ML estimates for known or invented materials:

KCON5 (space group P-6) by ML-r²SCAN → hole eff. mass 11.1 m₀
Zr16AlSi7 (space group I422), (310) surface by ML-RPBE → RPBE ΔE_ads(*H) -1.15 eV
SrCa2Mg2Ga2 (space group R-3m) by ML-r²SCAN → predicted electronic band gap 0.00 eV
YIn on SiGe(001) by ML-r²SCAN with HSE06 band edges (remark: this method failed a lab check) → n-type SBH 0.33 eV
CaO₆SeSi (space group #11) by ML-r²SCAN → κL (avg., isotopically pure, 300 K, r2SCAN-BTE) 10.4 W m⁻¹ K⁻¹
MgSTe (Te fraction 0.625)/Zn₀.₇₅Cd₀.₂₅Se₀.₂₅Te₀.₇₅ heterojunction, strained to InP (001) by ML-HSE06 with spin–orbit coupling (remark: this method failed a lab check) → Ec(Zn₀.₇₅Cd₀.₂₅Se₀.₂₅Te₀.₇₅) - Ec(MgS₀.₃₇₅Te₀.₆₂₅) -0.41 eV
cubic ZnTe(110)/tetragonal Zr₃GeO₈(001) junction by ML-r²SCAN+rVV10 with HSE06 band edges → Ev(ZnTe) - Ev(Zr₃GeO₈) 3.49 eV
sodium zinc fluoride (NaZnF₃) (space group #167) by ML-r²SCAN → E_f -2.76 eV atom⁻¹
CaMn4PbBr6F6 (space group C2/c) by ML-r²SCAN+U+rVV10 → average electron effective mass 1.36 m₀
a-SiO₂-MgO-Ta₂O₅-La₂O₃ (molar ratio 71.8:25.6:1.5:1) by an ML model of a learned potential → ρ_mass 2.65 g cm⁻³
hafnium sodium silicide (Hf₂NaSi₄) (space group #63), (130) surface by ML-r²SCAN → surface energy per unit area 1.20 J/m2
Y-Rh-Al-Sn compound YRh₄AlSn₂ (space group #44) by ML-r²SCAN → plasma frequency 3.59 eV
palladium gold ruthenium phosphide (Pd₄AuRuP) (space group #36) by ML-r²SCAN → E_f -0.23 eV atom⁻¹
AlH₁₆C₈O₂Br₂ (space group #2) by ML-r²SCAN+rVV10 → hole eff. mass 7.3 m₀
Y6Be (space group P21) by ML-r²SCAN → predicted electronic band gap 0.00 eV
Cu₂GeNb₂Si (space group #99) by ML-r²SCAN → plasma frequency 2.59 eV
tetragonal Na₃PaF₈(001) on matlockite-type BaHBr(001) by ML-r²SCAN+rVV10 (remark: this method failed a lab check) → work of separation (WoS) 0.26 J/m2
CuRh3Pb2 (space group P4/mmm) by ML-r²SCAN (remark: without LO-TO splitting) → ω_max(Γ) 210 cm^-1
Sr-Au compound SrAu₂ (space group #166), gold vacancy hopping, path: the easiest by ML-r²SCAN on a learned potential's paths → Em 0.63 eV
Na4Si2NiCO5 (space group C2/c) by ML-r²SCAN+rVV10 → G-modulus 42.1 GPa
Br₂Na₄O(100) (space group #139), from the bulk band edges by ML-r²SCAN → ionization potential (IP) 4.21 eV
In₀.₂₅Al₀.₇₅As₀.₄₃₇₅P₀.₅₆₂₅/InAlP (In fraction 0.125) heterojunction, strained to GaAs (001) by ML-HSE06 with spin–orbit coupling (remark: this method failed a lab check) → Ec(In₀.₁₂₅Al₀.₈₇₅P) - Ec(In₀.₂₅Al₀.₇₅As₀.₄₃₇₅P₀.₅₆₂₅) -0.27 eV
TaGe2 on SiGe(001) by ML-r²SCAN → interfacial energy per unit area (γ_int) 1.25 J/m2
Cr impurity in Pd at T = 550 K by ML-r²SCAN → free energy change per solute atom on segregation from the bulk to grain boundaries -0.06 eV
Ba2HgGeTe2S2 (space group C2) by ML-HSE → predicted electronic band gap 1.50 eV
Al₀.₅Sr₀.₅O₀.₇₆N₀.₃₃/InGaAs₂ by ML-r²SCAN with hybrid band edges (remark: a learned potential made the glass; this method failed a lab check) → conduction band offset (CBO, Al₀.₅Sr₀.₅O₀.₇₆N₀.₃₃ relative to InGaAs₂) 2.02 eV
barium cerium oxide (Ba₄CeO₆) (space group #167), barium self-interstitial (Baᵢ) by ML-HSE (remark: further charges may be stable) → donor level (+/0) above Ev 3.66 eV
BaCaOS(100) (space group #63), from the bulk band edges by ML-r²SCAN → ionization potential (IP) 4.18 eV
GeO₄Pt (space group #65), platinum antisite on the germanium site (PtGe) by ML-r²SCAN with HSE06 band edges (remark: further charges may be stable) → donor level (+/0) above Ev 0.28 eV
Os-Pt compound Os₃Pt (space group #166), (213̄7) surface by an ML model of the study of adsorption in HSE06+D4 (starting from r²SCAN's structures) → E_ads of CO (HSE06+D4) -2.42 eV
a-Al₂O₃-HfO₂-TiO₂ (molar ratio 36.1:35.4:28.6) by ML-r²SCAN with HSE06's shift (remark: a learned potential made the glass; this method failed a lab check) → predicted optical band gap (Tauc) 4.35 eV
face-centered cubic Pb(100) on trigonal Ge₂As₂Te₅(0001) by ML-r²SCAN+rVV10 with HSE06 band edges (remark: this method failed a lab check) → n-type SBH -0.03 eV